A fitted model's guesses (not simulated directly).

ML-r²SCAN gives Na₂Ba₄Te₂O₁₁ (space group Amm2, #38) an electron effective mass of 0.55 m₀. ML-r2SCAN+rVV10 gives AgZn₂GaSe₄ (space group I4̄2m, #121) an electron effective mass of 0.122 m₀. ML-r²SCAN predicts that PbZn₂(BO₃)₂ (space group Pccn, #56) has an electron effective mass of 0.85 m₀. ML-r²SCAN gives CdZnS₂ (space group R3̄m, #166) an electron effective mass of 0.232 m₀. ML-r²SCAN predicts that Ag3ReO5 (space group P3121) has an electron effective mass of 1.89 m₀. ML-r2SCAN+rVV10 gives Ba₁₁Sc₃Si₃Sb₁₅ (space group Pnma, #62) an electron effective mass of 1.22 m₀. ML-r2SCAN+rVV10 gives RbAgSe₄ (space group P2₁2₁2₁, #19) an electron effective mass of 0.88 m₀. ML-r2SCAN+rVV10 gives Ca₃Si₅Bi₆TeO₂₁ (space group P2₁/c, #14) an electron effective mass of 0.96 m₀.